Neural-network predictions

With ML-r2SCAN, we obtain for Ag1 Li2 Mg1 (Fm-3m) a magnetic moment per atom of 0.00 Bohr magnetons per atom. Calculations on Au3 Mg4 Pd2 (C2/m) with ML-r2SCAN yield an ω<sub>p</sub>,max of 6.9 eV. Calculations on S6 Si1 Sr1 Te1 (P312) (at 300 K) with ML-r2SCAN yield a phononic part of the thermal conductivity of 2.6 W/(m K). With ML-r2SCAN, we obtain for Bi2 Ca1 Mg1 (P4/mmm) an imaginary part of the interband dielectric function at 0.5 eV of 11. With ML-r2SCAN, we obtain for Ni3 Si1 Y3 (Imm2) a stiffness coefficient c<sub>66</sub> of 35 GPa. Calculations on Mg1 Se3 Zn2 (Imm2) with ML-r2SCAN+rVV10 and r2SCAN yield a wavenumber of the highest-lying longitudinal polar phonon of 330 cm⁻¹. With ML-r2SCAN, we obtain for BaCu4Ge4Te2Se9 (C2) a sub-bandgap reflectance of 0.27. Calculations on Ga5 La2 Rh3 (Ibam) with ML-r2SCAN yield an optical reflectivity R at 550 nm of 48 %.